Wherever a method is named below, the value is a machine-learned estimate of what it would give, not a calculation or measurement. Some random noise has been added.

Note that the ML-r2SCAN best-site segregation energy for the CuAl/Si(110) interface with a single antimony atom replacing Si (remark: an idealized interface) is -1.3 eV.
Note that the ML-r2SCAN bulk-to-interface segregation energy for the Se_Ge substitutional defect at the plane of contact between TaPd<sub>2</sub> and Ge(110) (remark: an idealized interface) is -2.14 eV.
Entry for one copper atom in an interstitial position at the interface that Ge(001) forms with amorphous TiZrO<sub>4</sub> (remark: an idealized interface; a learned potential made the glass): ML-r2SCAN dopant segregation energy = about -1.3 eV.
When an interface between Pd<sub>2</sub>Ga and Si(110) containing a substitutional sulfur atom (remark: an idealized interface) is treated with ML-r2SCAN, the interface segregation energy (lowest-energy interface site minus semiconductor bulk site) is about -1.9 eV.
This section concerns an interstitial scandium atom at the interface of Al on Ge(111) (remark: an idealized interface), whose interface segregation energy (lowest-energy interface site minus semiconductor bulk site) in ML-r2SCAN is about -1.54 eV.
With ML-r2SCAN, the energy of segregation (dopant at the optimal interface site minus dopant in the semiconductor) for sulfur substituting for Si sitting between the Zn film and the Si(001) surface (remark: an idealized interface) is -2.1 eV.
Density functional theory with ML-r2SCAN puts the interfacial dopant segregation energy for the chlorine interstitial at an interface site in the Pt<sub>3</sub>Sn/Ge(001) stack (remark: an idealized interface) at -2.1 eV.
Checked the ML-r2SCAN interface segregation energy for cobalt at an interstitial site at an interface site in the LaGe/SiGe(110) stack (remark: an idealized interface) and got -1.5 eV.
Our ML-r2SCAN estimate of the interface segregation energy (lowest-energy interface site minus semiconductor bulk site) for Cd (hcp) on Si(110) with the Ge_Si substitutional defect at the interface (remark: an idealized interface) is -0.15 eV.
Based on ML-r2SCAN, the dopant segregation energy for the Au (fcc)/Ge(001) heterointerface hosting interstitial hafnium (remark: an idealized interface) is estimated at -4.1 eV.
With exchange and correlation described by ML-r2SCAN, the segregation energy (dopant energy at the best interface site minus that inside the semiconductor) for a single ruthenium interstitial at the Si(001) face beneath a layer of amorphous Sc<sub>0.8</sub>Y<sub>0.2</sub>O<sub>1.5</sub> (remark: an idealized interface; a learned potential made the glass) is -0.4 eV.
Entry for an interstitial nickel atom where Yb meets Si(110) (remark: an idealized interface): ML-r2SCAN interfacial segregation energy = -1.5 eV.
For the best-site segregation energy (interface minus semiconductor interior) for the Mn_i defect sitting between the MoN film and the Si(110) surface (remark: an idealized interface), the ML-r2SCAN value is -0.9 eV.
